Surrogate-model predictions

We ran surrogate r2SCAN+rVV10 on CuAl (001) [C2/m]/PtP2 (100) [Pa-3] (remark: this method failed a lab check: work of separation) and found that its W_sep is 2.5 J/m2.
We ran surrogate r2SCAN+rVV10 on Co2FeGa (111) [Fm-3m]/TiSi2 (001) [Fddd] and found that its W_sep is 4.5 J/m2.
We ran surrogate r2SCAN+rVV10 on Mg2Si (111) [Fm-3m]/WO3 (001) [P4/nmm] and found that its W_sep is 1.4 J/m2.
We ran surrogate r2SCAN+rVV10 on CuAl (11-2) [C2/m]/V2B3 (010) [Cmcm] and found that its W_sep is 3.9 J/m2.
When Mg (10-11) [P6_3/mmc]/CrO2 (110) [P4_2/mnm] is calculated with surrogate r2SCAN+rVV10, the W_sep is 3.4 J/m2.
We ran surrogate r2SCAN+rVV10 on MgF2 (101) [P4_2/mnm]/Mg3Sb2 (0001) [P-3m1] and found that its W_sep is 0.7 J/m2.
We ran surrogate r2SCAN+rVV10 on the interface between K (110) and LiTaO3 (10−10) (remark: this method failed a lab check: a work of adhesion's change between two substrates) and found that its W_sep is 0.8 J/m2.
When P-4m2 InGaSb2(112) [zincblende (110)] on Pa-3 MgSe2(110) is calculated with surrogate r2SCAN+rVV10, the W_sep is 0.8 J/m2.
When Fd-3m Ge(100) on I-4m2 KGa3(112) is calculated with surrogate r2SCAN+rVV10, the W_sep is 1.6 J/m2.
When Sn(100) on Mg-ended MgB2(0001) (aluminium diboride structure) is calculated with surrogate r2SCAN+rVV10 (remark: this method has passed no lab check, and failed one on pairs that react), the W_sep is 1.6 J/m2.
When Ca3BiN (110) [Pm-3m]/Ca4Bi2O (001) [I4/mmm] is calculated with surrogate r2SCAN+rVV10, the W_sep is 0.6 J/m2.
We ran surrogate r2SCAN+rVV10 on GaAs (110) [F-43m]/YSF (10-10) [P6_3/mmc] and found that its W_sep is 0.7 J/m2.
When ScNi2 (111) [Fd-3m]/TaRuSb (110) [F-43m] is calculated with surrogate r2SCAN+rVV10 (remark: this method failed a lab check: work of separation), the W_sep is 3.6 J/m2.
When Ag (110) [Fm-3m]/PtCoO2 (01-12) [R-3m] is calculated with surrogate r2SCAN+rVV10, the W_sep is 1.6 J/m2.
We ran surrogate r2SCAN+rVV10 on NbAu2 (11-20) [P6/mmm]/Ni3Sn4 (20-1) [C2/m] and found that its W_sep is 2.8 J/m2.
When Nb (110) [Im-3m]/CdAs2O6 (10-11) [P-31m] is calculated with surrogate r2SCAN+rVV10 (remark: this method failed a lab check: work of separation), the W_sep is 3.8 J/m2.